## Pd<sub>3</sub>SbO<sub>8</sub> in R-3m, No. 166
ML-r2SCAN, from the Fermi surface results
mean plasma frequency: 1.35 eV

## zinc chromium cadmium selenide (ZnCr<sub>8</sub>Cd<sub>7</sub>Se<sub>32</sub>) in C2/m, No. 12
ML-r2SCAN+rVV10 results
plasma frequency ω<sub>p</sub>: 1.02 eV

## yttrium palladium platinum silicide (Y<sub>2</sub>Pd<sub>3</sub>PtSi<sub>4</sub>) in P-4m2, No. 115
ML-r2SCAN results
plasma frequency ω<sub>p</sub>: 5.09 eV

## Y4Co3Ga in P4/mmm
ML-r2SCAN results
plasma frequency ω<sub>p</sub>: 3.31 eV

## intermetallic La<sub>6</sub>YIn in P4/mmm, No. 123
ML-r2SCAN results
plasma frequency ω<sub>p</sub>: 2.90 eV

## CaMg3AlGaSi2Sn2 in P-4m2
ML-r2SCAN results
plasma frequency ω<sub>p</sub>: 4.64 eV

## intermetallic Gd<sub>8</sub>Ti<sub>4</sub>Re<sub>9</sub>Ni<sub>3</sub> in P4/mmm, No. 123
ML-r2SCAN, from the Fermi surface results
mean plasma frequency: 2.35 eV

## actinium palladium silicide (AcPd<sub>2</sub>Si<sub>2</sub>) in C2/c, No. 15
ML-r2SCAN results
plasma frequency ω<sub>p</sub>: 3.42 eV

## VAl13 in C2/m
ML-r2SCAN results
plasma frequency ω<sub>p</sub>: 4.17 eV

## Pd3Ru9Au20 in Imma
ML-r2SCAN results
plasma frequency ω<sub>p</sub>: 3.49 eV

## Fe2Ir9Pd in C2/c
ML-r2SCAN results
plasma frequency ω<sub>p</sub>: 3.36 eV

## intermetallic Fe<sub>2</sub>Ni<sub>8</sub>Pd in C2/m, No. 12
ML-r2SCAN results
plasma frequency ω<sub>p</sub>: 5.46 eV

## intermetallic YVPt<sub>4</sub> in F-43m, No. 216
ML-r2SCAN results
plasma frequency ω<sub>p</sub>: 3.11 eV

## intermetallic DyGa<sub>3</sub> in R-3m, No. 166
ML-r2SCAN results
plasma frequency ω<sub>p</sub>: 3.94 eV

## nickel platinum antimonide (Ni<sub>9</sub>Pt<sub>2</sub>Sb) in P4/mmm, No. 123
ML-r2SCAN results
plasma frequency ω<sub>p</sub>: 4.17 eV

## manganese indium silicide (Mn<sub>2</sub>InSi<sub>2</sub>) in Pbam, No. 55
ML-r2SCAN results
plasma frequency ω<sub>p</sub>: 2.23 eV

## BaCrVOS<sub>2</sub> in Imma, No. 74
ML-r2SCAN results
plasma frequency ω<sub>p</sub>: 1.34 eV

## zirconium tin silicide (Zr<sub>5</sub>Sn<sub>3</sub>Si) in P6<sub>3</sub>/mcm, No. 193
ML-r2SCAN results
plasma frequency ω<sub>p</sub>: 2.84 eV

## intermetallic Sc<sub>8</sub>CoPt<sub>2</sub> in C2/m, No. 12
ML-r2SCAN results
plasma frequency ω<sub>p</sub>: 1.66 eV

## intermetallic Ti<sub>3</sub>Ni<sub>2</sub>Rh in Cmmm, No. 65
ML-r2SCAN results
plasma frequency ω<sub>p</sub>: 3.90 eV

## Sc6MgAl5 in Cmmm
ML-r2SCAN results
plasma frequency ω<sub>p</sub>: 2.87 eV

## Co2MnSbO8 in P2/m
ML-r2SCAN+U results
plasma frequency ω<sub>p</sub>: 1.21 eV

## Ta2Cr3Co in R-3m
ML-r2SCAN results
plasma frequency ω<sub>p</sub>: 3.53 eV

## samarium rhodium sulfide (Sm<sub>2</sub>RhS) in Cmcm, No. 63
ML-r2SCAN+rVV10 results
plasma frequency ω<sub>p</sub>: 3.59 eV